Estimates for ideal, clean interfaces

- orthorhombic FeAl3Si2(001)/orthorhombic Pt2Ge3(100): ML-r2SCAN+rVV10 work of separation 3.37 J m-2
- cubic NbC(100)/rock-salt PaAs(100): ML-r2SCAN+rVV10 work of separation 1.72 J m-2
- Pnma Pt3Ge2(001) on P21/c HfO2(111): ML-r2SCAN+rVV10 (remark: this method failed a lab check: work of separation) work of separation 0.81 J m-2
- trigonal CaSb2O6(11-20)/orthorhombic BaI2(001): ML-r2SCAN+rVV10 work of separation 0.66 J m-2
- hexagonal Tb(0001)/CsCl-type HoHg(111): ML-r2SCAN+rVV10 work of separation 2.43 J m-2
- cubic SrTe(100)/tetragonal PtS(110): ML-r2SCAN+rVV10 work of separation 1.12 J m-2
- trigonal Sb2Te(0001)/monoclinic Ga4GeO8(20-1): ML-r2SCAN+rVV10 (remark: this method failed a lab check: work of separation) work of separation 0.39 J m-2
- orthorhombic TiSi(210)/fcc Pd(111): ML-r2SCAN+rVV10 work of separation 4.25 J m-2
- monoclinic Ta6S(001)/orthorhombic Ca2Ga2O5(010): ML-r2SCAN+rVV10 (remark: this method failed a lab check: work of separation) work of separation 2.76 J m-2
- zircon-type TbAsO4(100)/orthorhombic CaSO4(001): ML-r2SCAN+rVV10 work of separation 0.91 J m-2
- monoclinic TaSb2(10-1)/cubic Cu3Au(111): ML-r2SCAN+rVV10 work of separation 1.57 J m-2
- hexagonal Ru2B3(10-10)/tetragonal Mo3B2(100): ML-r2SCAN+rVV10 work of separation 5.11 J m-2
- fcc Cu(111)/trigonal Cs2PtC2(10-10): ML-r2SCAN+rVV10 (remark: this method failed a lab check: work of separation) work of separation 0.59 J m-2
- Fd-3m LuIr2(111) on Fm-3m Pd(111): ML-r2SCAN+rVV10 work of separation 4.31 J m-2
- cubic Laves phase ZrW2(111)/hexagonal Ti(0001): ML-r2SCAN+rVV10 work of separation 5.68 J m-2
- cubic Laves phase YNi2(111)/hexagonal Tc(0001): ML-r2SCAN+rVV10 work of separation 3.63 J m-2
- Fm-3m Pd(111) on I4/mcm Ni2B(211): ML-r2SCAN+rVV10 work of separation 4.27 J m-2
- P63/mmc Pt2Si3(10-10) on Cmc21 Sr2Nb2O7(010): ML-r2SCAN+rVV10 (remark: this method failed a lab check: work of separation) work of separation 0.92 J m-2
- cubic SnTe(110)/orthorhombic RbO(011): ML-r2SCAN+rVV10 work of separation 0.37 J m-2
- Pm-3m CoGa(110) on Pnma GeS(100): ML-r2SCAN+rVV10 (remark: this method failed a lab check: work of separation) work of separation 1.03 J m-2
- cubic ScPt(110)/orthorhombic Pd2B(110): ML-r2SCAN+rVV10 work of separation 2.64 J m-2
- Im-3m Na(100) on R-3c Ga2O3(0001): ML-r2SCAN+rVV10 (remark: this method failed a lab check: work of separation) work of separation 1.55 J m-2
- C2/m TaSb2(001) on P63/mmc Cd(0001): ML-r2SCAN+rVV10 work of separation 1.72 J m-2
- Fm-3m NaCl(110) on R-3m RbLaSe2(10-14): ML-r2SCAN+rVV10 work of separation 0.34 J m-2
- D022 NbGa3(001)/kesterite Cu2ZnSnS4(100): ML-r2SCAN+rVV10 (remark: this method failed a lab check: work of separation) work of separation 1.81 J m-2
- interface between Na(110) and Ti-terminated 211 MAX-structured Ti2GaC(0001): ML-r2SCAN+rVV10 (remark: this method has passed no lab check, and failed one on pairs that react) work of separation 1.39 J m-2
- rutile IrO2(110)/ε-GaSe(0001): ML-r2SCAN+rVV10 (remark: this method failed a lab check: work of separation) work of separation 0.47 J m-2
- hexagonal NdGa2(0001)/fcc Pb(110): ML-r2SCAN+rVV10 work of separation 1.76 J m-2
- P6/mmm NdGa2(0001) on P63/mmc Tl(0001): ML-r2SCAN+rVV10 work of separation 1.66 J m-2
- rhombohedral AlF3(01-12)/monoclinic ZnWO4(010): ML-r2SCAN+rVV10 work of separation 0.67 J m-2
- orthorhombic AlGaN2(010) [wurtzite (10-10)]/orthorhombic Ba3P4(010): ML-r2SCAN+rVV10 work of separation 1.07 J m-2
- monoclinic HfS3(001)/C-type Lu2O3(110): ML-r2SCAN+rVV10 work of separation 0.6 J m-2